Estimates for ideal, clean interfaces

surrogate r²SCAN+rVV10 run on rhombohedral alumina (0001) on top of monoclinic ditellurium pentoxide (100) finished: interface separation energy = 1.45 J/m^2
surrogate r²SCAN+rVV10 run on orthorhombic silver thioarsenate (010) on top of orthorhombic La3TaO7 (110) finished: interface separation energy = 0.78 J/m^2
surrogate r²SCAN+rVV10 run on orthorhombic CaTi2O4 (010) on top of monoclinic arsenic telluride (100) (remark: this method failed a lab check: work of separation) finished: interface separation energy = 1.17 J/m^2
surrogate r²SCAN+rVV10 run on iron (110) on top of orthorhombic perovskite-structured lanthanum indate (010) (remark: this method failed a lab check: a work of adhesion's change between two substrates) finished: work of interfacial separation per unit area = 2.44 J/m^2
surrogate r²SCAN+rVV10 run on hexagonal LaGa2 (0001) on top of rhombohedral thallium antimony telluride (0001) (remark: this method failed a lab check: work of separation) finished: interface separation energy = 1.82 J/m^2
surrogate r²SCAN+rVV10 run on rock-salt magnesium oxide (100) on top of rhombohedral thallium bismuth sulfide (10-14) finished: interface separation energy = 0.47 J/m^2
surrogate r²SCAN+rVV10 run on cubic calcium (111) on top of cubic trivanadium silicide (100) finished: interface separation energy = 2.25 J/m^2
surrogate r²SCAN+rVV10 run on cubic indium phosphide (110) on top of rhombohedral KTbS2 (10-14) finished: interface separation energy = 0.57 J/m^2